Output of a DFT surrogate for known or invented materials:

Within ML-r²SCAN+rVV10, CsKTl₂Br₈ (I4̄) is found to have a hole effective mass m_h* of 5.0 m_0.
CrZrSbO₆ (P3̄1c) was studied in ML-r2SCAN meta-GGA, where its hole effective mass m_h* equals 7.0 m_0.